Machine-learning estimates, not calculations

estimated r2SCAN+rVV10 gives a NdHg (100) [Pm-3m]/Al (111) [Fm-3m] stack an interface separation energy of 2.08 J m⁻². estimated r2SCAN+rVV10 predicts that a SiTe2 (0001) [P-3m1]/Ir (111) [Fm-3m] stack has an interface separation energy of 1.98 J m⁻². estimated r2SCAN+rVV10 gives a Ti3Al (0001) [P6_3/mmc]/TaRu (101) [P4/mmm] stack an interface separation energy of 4.45 J m⁻². estimated r2SCAN+rVV10 gives a Pd2Si (0001) [P-62m]/Ta2O5 (100) [C2/c] stack (remark: this method failed a lab check: work of separation) an interface separation energy of 1.03 J m⁻². estimated r2SCAN+rVV10 gives an Ag2O (110) [Pn-3m]/Cu3TaS4 (110) [P-43m] stack an interface separation energy of 1.29 J m⁻². estimated r2SCAN+rVV10 gives a TiSe2 (0001) [P-3m1]/RbLaO2 (0001) [R-3m] stack (remark: this method failed a lab check: work of separation) an interface separation energy of 0.41 J m⁻². estimated r2SCAN+rVV10 gives a V3S (100) [I-42m]/KCl (110) [Fm-3m] stack (remark: this method failed a lab check: work of separation) an interface separation energy of 0.68 J m⁻². estimated r2SCAN+rVV10 predicts that a Mg2Si (110) [Fm-3m]/MnTiO3 (0001) [R-3] stack has an interface separation energy of 1.52 J m⁻². estimated r2SCAN+rVV10 predicts that a Nb2B3 (010) [Cmcm]/Ta2Se (001) [P4/nmm] stack has an interface separation energy of 1.77 J m⁻². estimated r2SCAN+rVV10 gives a TaNi3 (100) [Pmmn]/Cu (110) [Fm-3m] stack an interface separation energy of 3.58 J m⁻². estimated r2SCAN+rVV10 predicts that a TiSi2 (010) [Fddd]/LaPt2 (111) [Fd-3m] stack has an interface separation energy of 3.03 J m⁻². estimated r2SCAN+rVV10 predicts that a Na (100) [Im-3m]/LuS (100) [Fm-3m] stack has an interface separation energy of 0.42 J m⁻². estimated r2SCAN+rVV10 predicts that a TaN (100) [Fm-3m]/CuAl (11-2) [C2/m] stack has an interface separation energy of 2 J m⁻². estimated r2SCAN+rVV10 predicts that Fm-3m Pb(100) on P4mm BaTiO3(100) (remark: this method failed a lab check: work of separation) has an interface separation energy of 0.63 J m⁻². estimated r2SCAN+rVV10 predicts that a ZnSiAs2 (110) [I-42d]/TlI (001) [Cmcm] stack has an interface separation energy of 0.42 J m⁻². estimated r2SCAN+rVV10 gives a SiO2 (101) [P4_32_12]/CuInS2 (110) [I-42d] stack an interface separation energy of 1.53 J m⁻². estimated r2SCAN+rVV10 gives a SrAg5 (0001) [P6/mmm]/ThTe (111) [Pm-3m] stack an interface separation energy of 2.22 J m⁻². estimated r2SCAN+rVV10 predicts that a Ti4O5 (101) [I4/m]/Pt2Si3 (0001) [P6_3/mmc] stack has an interface separation energy of 3.59 J m⁻². estimated r2SCAN+rVV10 predicts that a LiCl (100) [Fm-3m]/PbTiO3 (100) [P4mm] stack has an interface separation energy of 0.64 J m⁻². estimated r2SCAN+rVV10 gives P-3m1 MgI2(0001) on Pnnm InS(010) an interface separation energy of 0.2 J m⁻². estimated r2SCAN+rVV10 predicts that an InTe (100) [Fm-3m]/AgScO2 (01-12) [R-3m] stack (remark: this method failed a lab check: work of separation) has an interface separation energy of 0.65 J m⁻². estimated r2SCAN+rVV10 predicts that Fm-3m ScS(100) on P21/c TaON(100) (remark: this method failed a lab check: work of separation) has an interface separation energy of 1.61 J m⁻². estimated r2SCAN+rVV10 predicts that a Ca3BN3 (110) [P4/mmm]/NdBO3 (100) [Pnma] stack has an interface separation energy of 1.42 J m⁻². estimated r2SCAN+rVV10 predicts that a Ti8C5 (0001) [R-3m]/LaMg2 (111) [Fd-3m] stack has an interface separation energy of 3.26 J m⁻².